Approximate values from a learned model for possibly hypothetical materials (not first-principles results)

Na<sub>5</sub>VO<sub>4</sub>F<sub>2</sub> (space group Amm2, orthorhombic) by ML-HSE06 => below-gap reflectance 0.0432